# Values estimated by a neural network for known or invented materials (not simulated directly)

With ML-r²SCAN, we obtain for the amorphous SiO2/HfO2 interface modified by an oxide layer of 75 at.% Sn and 25 at.% Tl on a cation basis (remark: a learned potential made the glass; this method failed a lab check; the HfO2 is largely crystalline) a change in threshold voltage of -0.335 V.
With ML-r²SCAN+rVV10, we obtain for monolayer PdS2 on Ir(111) an unrelaxed work of adhesion of 1.95 J/m².
Calculations on the GaAs0.375P0.625/Si0.15625Ge0.84375 heterojunction grown on GaAs(110) with ML-HSE06+SOC (remark: this method failed a lab check) yield a hole barrier from GaAs0.375P0.625 into Si0.15625Ge0.84375 of -0.67 eV.
With ML-HSE06+SOC, we obtain for the Al0.0625Ga0.9375As0.125Sb0.875/InAs0.75Sb0.25 heterojunction grown on In0.125Al0.875Sb(001) (remark: this method failed a lab check) an electron barrier from Al0.0625Ga0.9375As0.125Sb0.875 into InAs0.75Sb0.25 of -0.60 eV.
With ML-r²SCAN, we obtain for largely disordered Re3Zr on an amorphous HfO2 substrate (remark: a learned potential made the glass) an unrelaxed W_sep of 3.77 J/m².
Calculations on the O_As defect in Si3As2S3 in Fm-3m with ML-HSE (remark: further charges may be stable) yield an ε(1-/0) − Ev of 1.58 eV.
With ML-r²SCAN+rVV10, we obtain for the VSe2Br2 bilayer (remark: this method failed a lab check) a work of separation W_sep of 0.229 J/m².
With ML-r²SCAN+rVV10 with HSE06 band edges, we obtain for a rhombohedral LaAlO3(01-12)/cubic CaO(100) junction, lattice match 2 a hole barrier from LaAlO3 into CaO of 0.09 eV.